A fitted model's guesses (not simulated directly):

We ran ML-r2SCAN+rVV10 with HSE06 band edges on the point defect Si_{P} in NaMg4Cu4GeP13 (Cm) (in the growth that favours it most) (remark: further charges may be stable) and found that its formation energy with Fermi level in mid gap is 1.19 eV.